Output of a DFT surrogate for real and hypothetical materials (not calculations).

We ran ML-r²SCAN on Y4Cu3V2O14 in P-1 and found that its longitudinal sound speed is 6.0 km/s. When CsBi2O3F in P2_1/m is calculated with ML-r2SCAN+rVV10, the longitudinal sound speed is 2.7 km/s. When La6InPt2 in C2/m is calculated with ML-r²SCAN, the longitudinal sound speed is 2.9 km/s. We ran ML-r2SCAN+rVV10 on Y6Co2Rh in P-31m and found that its longitudinal sound speed is 3.7 km/s. We ran ML-r²SCAN on NbMn2Ni9 in P4/mmm and found that its longitudinal sound speed is 6.1 km/s. We ran ML-r²SCAN on Cr2ReIr3N3 in R-3m and found that its longitudinal sound speed is 6.2 km/s. We ran ML-r²SCAN on CaHo2In8AsO14 in P1 and found that its longitudinal sound speed is 5.0 km/s. When SnRu2 in P21/m is calculated with ML-r²SCAN, the longitudinal sound speed is 5.2 km/s. When K4Ge9O20 in I4_1/a is calculated with ML-r²SCAN, the longitudinal sound speed is 5.5 km/s. When Sr3Ac2Zn4Cu4Au2 in Fddd is calculated with ML-r²SCAN, the longitudinal sound speed is 3.1 km/s. We ran ML-r²SCAN on MgY2O4 in Fd-3m and found that its longitudinal sound speed is 7.0 km/s. When Y2SeTe in R3m is calculated with ML-r²SCAN, the longitudinal sound speed is 4.7 km/s. When WNi9Si2 in P-1 is calculated with ML-r²SCAN, the longitudinal sound speed is 6.1 km/s. We ran ML-r²SCAN on Hf5Ta3Zn4Ru4 in P4/mmm and found that its longitudinal sound speed is 4.6 km/s. We ran ML-r²SCAN on ScHf3Sn2C2 in P3m1 and found that its longitudinal sound speed is 5.1 km/s. When K4MgAu3 in Pmm2 is calculated with ML-r²SCAN, the longitudinal sound speed is 2.4 km/s. We ran ML-r²SCAN on Mg4TiSi2Ge6Pd4 in P4/mmm and found that its longitudinal sound speed is 5.0 km/s. When ScRh5Sb in P4/mmm is calculated with ML-r²SCAN, the longitudinal sound speed is 5.4 km/s. We ran ML-r2SCAN+rVV10 on Sr2NiCd in R3m and found that its longitudinal sound speed is 2.9 km/s. When Ba2Au4Ge3Sb in Pbcm is calculated with ML-r²SCAN, the longitudinal sound speed is 3.2 km/s. We ran ML-r²SCAN on ordered YSi0.25Sn0.75 in I4/mmm and found that its longitudinal sound speed is 4.4 km/s. When LaAgAl3 in Cmcm is calculated with ML-r²SCAN, the longitudinal sound speed is 5.2 km/s. When In3Ag3Ga2 in P-62m is calculated with ML-r²SCAN, the longitudinal sound speed is 3.4 km/s. When Cu3FeSi8 in R-3 is calculated with ML-r²SCAN, the longitudinal sound speed is 7.1 km/s. We ran ML-r²SCAN on CaCsYTe3 in P2_1/m and found that its longitudinal sound speed is 3.1 km/s. We ran ML-r2SCAN+rVV10 on CdSn2As2 in R-3m and found that its longitudinal sound speed is 3.7 km/s. When LaNiIr2C in P4/mmm is calculated with ML-r²SCAN, the longitudinal sound speed is 4.7 km/s. We ran ML-r²SCAN on Sc2N in I41/amd and found that its longitudinal sound speed is 8.1 km/s. We ran ML-r2SCAN+rVV10 on Cr2Bi12PdAu4 in C2/m and found that its longitudinal sound speed is 2.7 km/s. We ran ML-r²SCAN on ZnGa8Al2 in C2/m and found that its longitudinal sound speed is 3.6 km/s. We ran ML-r²SCAN on La2Rh2Ni in C2/c and found that its longitudinal sound speed is 3.8 km/s. When P2Ni2Al in R3m is calculated with ML-r²SCAN, the longitudinal sound speed is 6.6 km/s.